Surrogate-model predictions

* Ba2BiSbO6 (10-14)/LaLuO3 (001): surrogate r²SCAN+rVV10 work of interfacial separation 2.41 J m⁻²
* Ti2N (110)/TiAlN2 (001) [rock salt (100)]: surrogate r²SCAN+rVV10 work of interfacial separation 3.61 J m⁻²
* R-3m RbLuS2(0001) on R3m InSe(0001): surrogate r²SCAN+rVV10 work of interfacial separation 0.23 J m⁻²
* Ba3SiO5 (112)/BaNb2O6 (010): surrogate r²SCAN+rVV10 work of interfacial separation 0.69 J m⁻²
* LuS (100)/Ti3O (0001): surrogate r²SCAN+rVV10 work of interfacial separation 2.33 J m⁻²
* Pm-3m HoRh(110) on F-43m ZnTe(100): surrogate r²SCAN+rVV10 (remark: this method failed a lab check: work of separation) work of interfacial separation 1.67 J m⁻²
* ZnCl2 (010)/CdZnTe2 (001) [zincblende (100)]: surrogate r²SCAN+rVV10 work of interfacial separation 0.67 J m⁻²
* interface between Li (110) and HfO2 (−111) (baddeleyite type): surrogate r²SCAN+rVV10 (remark: this method failed a lab check: a work of adhesion's change between two substrates) work of separation (WoS) 1.27 J m⁻²
* I4/mcm Nb5Si3(101) on I-4 Ti3Ge(101): surrogate r²SCAN+rVV10 work of interfacial separation 4.34 J m⁻²
* ThN (111)/Bi2Ir2O7 (111): surrogate r²SCAN+rVV10 work of interfacial separation 6.36 J m⁻²
* F-43m ErNiSb(110) on R-3m B6P(10-11): surrogate r²SCAN+rVV10 work of interfacial separation 3.02 J m⁻²
* AuSn4 (010)/MnIr (101): surrogate r²SCAN+rVV10 work of interfacial separation 2.28 J m⁻²
* C2/c Nb2O5(100) on R-3m Bi2GeTe4(0001): surrogate r²SCAN+rVV10 work of interfacial separation 0.28 J m⁻²
* SiGe (110)/BiO2 (100): surrogate r²SCAN+rVV10 work of interfacial separation 1.97 J m⁻²
* Co2MnSi (110)/V2MoO8 (010): surrogate r²SCAN+rVV10 (remark: this method failed a lab check: work of separation) work of interfacial separation 2.04 J m⁻²
* Mo3Si (110)/CaCrO4 (101): surrogate r²SCAN+rVV10 (remark: this method failed a lab check: work of separation) work of interfacial separation 2.27 J m⁻²
* C2/m BiSe2(100) on F-43m CdSe(110): surrogate r²SCAN+rVV10 work of interfacial separation 0.77 J m⁻²
* Ta4AlC3 (0001)/YNiSb (100): surrogate r²SCAN+rVV10 (remark: this method failed a lab check: work of separation) work of interfacial separation 2.87 J m⁻²
* Ho (10-10)/Pt2Ge3 (001): surrogate r²SCAN+rVV10 work of interfacial separation 3.59 J m⁻²
* Mo2N (101)/PbSe (100): surrogate r²SCAN+rVV10 (remark: this method failed a lab check: work of separation) work of interfacial separation 2.57 J m⁻²
* interface between Al (001) and W-terminated tungsten carbide-structured WC (0001): surrogate r²SCAN+rVV10 (remark: this method has passed no lab check, and failed one on pairs that react) work of separation (WoS) 4.21 J m⁻²
* P63/mmc Os(10-11) on Fd-3m YPt2(110): surrogate r²SCAN+rVV10 work of interfacial separation 3.94 J m⁻²
* TiSe (10-10)/BaCl2 (100): surrogate r²SCAN+rVV10 (remark: this method failed a lab check: work of separation) work of interfacial separation 0.62 J m⁻²
* TiSb2 (110)/TiO2 (100) [P4_2/mnm]: surrogate r²SCAN+rVV10 (remark: this method failed a lab check: work of separation) work of interfacial separation 1.7 J m⁻²